Machine-learning estimates for known or invented materials (not first-principles results)

Q: What does ML-r²SCAN+U give for Ti15FeO32 (space group I-4m2, No. 119)?
A: The constant-volume specific heat capacity at 298 K is 0.69 J/g·K.

Q: What does ML-DFT-r2SCAN give for MgAlFe6Cu8 (space group C2)?
A: The elastic constant C33 is 242 GPa.

Task: estimate the ML-DFT-r2SCAN result for GaAu2Ag (space group I-4m2, No. 119).
Answer: minimum Drude plasma frequency over polarization directions 6.5 eV

Q: What does ML-r²SCAN+rVV10 shifted to the HSE06 gap give for Li4H5O3F3 (space group C2, No. 5)?
A: The birefringence in the long-wavelength limit is 0.03.